Surrogate-model predictions

Within surrogate r2SCAN+rVV10, a film of HoS(100) on SrTiO3(100) (remark: this method failed a lab check: work of separation) is found to have an ideal work of separation (W_sep) of 2.58 J/m^2. Within surrogate r2SCAN+rVV10, a film of MgSiN2(010) on Ba2OTe(001) is found to have an ideal work of separation (W_sep) of 0.79 J/m^2.